# Properties predicted by machine learning for known or invented materials (not first-principles results)

Li10N3Br (C2), at 300 K | ML-r2SCAN | lattice thermal conductivity κ<sub>pure</sub> of isotopically pure material 2.30 W/(m·K)
MgB2C2 (P-31m) | ML-r2SCAN | average electron effective mass 0.50 mₑ